However they are worded, all statements below give machine-learned estimates of the named method's results, not calculations or measurements. Some random noise has been added.

As for the vacancy-centred CAsV cluster in silicon, the vacancy-dopant cluster binding energy (amount by which the neutral cluster lies below all its isolated neutral parts) with ML-predicted HSE06 comes out at about 2.8 eV.
The short answer is that the ML-predicted HSE06 pair binding strength (energy by which the neutral pair lies below its separate neutral constituents) for a substitutional O atom paired with a substitutional Ag atom at nearest-neighbour distance in germanium is 2.10 eV.
For Hf at an interstitial site bound to a monovacancy with three Al substituted in its first shell in Ge, the ML-predicted HSE06 interstitial binding energy (relative to the existing neutral cluster and a distant neutral interstitial, positive if bound) is 2.17 eV.
Entry for an interstitial Nb atom attached to the vacancy-dopant cluster Be2V in Ge: ML-predicted HSE06 sequential binding energy (energy with which the preformed neutral cluster holds one further neutral interstitial) = 2.6 eV.
For a system consisting of Pt at an interstitial site bound to a monovacancy with three C substituted in its first shell in germanium, the ML-predicted HSE06 sequential binding energy (energy with which the preformed neutral cluster holds one further neutral interstitial) is 3.6 eV.
For reference, the ML-predicted HSE06 interstitial binding energy (relative to the existing neutral cluster and a distant neutral interstitial, positive if bound) for a single Ag interstitial trapped by a cluster of three Sb substituted next to a vacancy in germanium is 2.9 eV.
Applied to one C atom in place of a host Ge atom in the first coordination shell of an interstitial B atom in SiGe, ordered as zinc blende (the real alloy is random), ML-predicted HSE06 gives the binding energy (cost of moving the two defects far apart, all species neutral) as 2.7 eV.
For interstitial Zr paired with Ag at an interstitial site at nearest-neighbour distance in SiGe, ML-predicted HSE06 gives the pair dissociation energy (energy needed to split the neutral pair into isolated neutral defects) as 1.20 eV.
What does ML-predicted HSE06 give for the neutral complex binding energy of the 1NN complex of one S atom in an interstitial position with Pt substituting for Ge in SiGe? 0.64 eV.
Entry for an extra Cu atom between lattice sites added to a vacancy decorated with three Zn on adjacent substitutional sites in germanium: ML-predicted HSE06 incremental binding energy (separate cluster and interstitial minus the combined complex, all neutral) = 2.2 eV.
Method: ML-predicted HSE06; property: stepwise interstitial binding energy; structure: Ge containing Fe at an interstitial site attached to the vacancy-dopant cluster P3V (remark: all defects neutral); value: 4.3 eV.
In the case of one Br atom in place of a host Si atom and Pd at an interstitial site in adjacent positions in the SiGe lattice, the neutral-pair binding energy from ML-predicted HSE06 is 1.77 eV.
Q: What is the ML-predicted HSE06 neutral-state binding energy for substitutional Se on the Ge site as a nearest neighbour of substitutional Sr on the Ge site in Ge (Fd-3m)? A: 2.6 eV.
We consider a single H interstitial held at a complex of one vacancy and two S on adjoining lattice sites in Ge, for which the ML-predicted HSE06 incremental binding energy (separate cluster and interstitial minus the combined complex, all neutral) is about 2.2 eV.
With the ML-predicted HSE06 functional, the incremental interstitial binding energy for the defect in germanium made by adding the H interstitial to the Ga3V cluster (remark: all defects neutral) works out to about 1.92 eV.
For the nearest-neighbour configuration of a substitutional Si atom and substitutional Te on the Ge site in Ge, we find the ML-predicted HSE06 defect binding energy (pair and separate parts all uncharged, positive means bound) to be 0.48 eV.
Q: What is the ML-predicted HSE06 binding energy (drop in energy from two distant neutral defects to one neutral pair) for germanium with substitutional Mg on the Ge site sitting right next to vanadium substituting for Ge? A: about 1.6 eV.
